Au3Cu on ZnO(000-1) by ML-r2SCAN → interfacial energy γ 1.00 J m⁻²
Ba3BiP [P21/c], C_{P} defect by ML-HSE06 (remark: further charges may be stable) → trap level E_t − E_v (0/-1) 0.85 eV
glassy aluminum tellurium yttrium oxide (Te/(Al+Te+Y) = 0.24, Y/(Al+Te+Y) = 0.19) by ML-r2SCAN (remark: a learned potential made the glass) → predicted gap with tail states 3.31 eV
V in the W matrix (T = 450 K) by ML-r2SCAN → grain boundary segregation free energy -0.21 eV
P63/mmc Zn(0001) on P4/mmm Ca3BN3(100) by ML-r2SCAN+rVV10 (remark: this method failed a lab check) → ideal work of separation (W_sep) 1.12 J m⁻²
RbTlBaF6 [R-3m] by ML-HSE06 → predicted E_g 5.50 eV
LiBC2O6 [C2], temp. 300 K by ML-r2SCAN → phonon thermal conductivity of the isotopically pure crystal 3.3 W/(m·K)
Cu(001) on a matlockite-structured LaOBr(001) substrate by ML-r2SCAN+rVV10 with HSE06 band edges → n-SBH 1.31 eV
LaCoSi3 [I4mm] by ML-r2SCAN → average linear thermal expansion coefficient at room temperature 10.5 10⁻⁶/K
Ga2TeSe [R3m], (11-20) surface, from the bulk band edges by ML-r2SCAN → ionization energy 4.95 eV
Ba8Pt3As(10-11) surface [R-3m] by ML-RPBE → adsorption energy of CO calculated with the RPBE functional -0.70 eV
Ba(110) on an orthorhombic perovskite-structured NaTaO3(001) substrate by ML-r2SCAN+rVV10 with HSE06 band edges → n-SBH -0.11 eV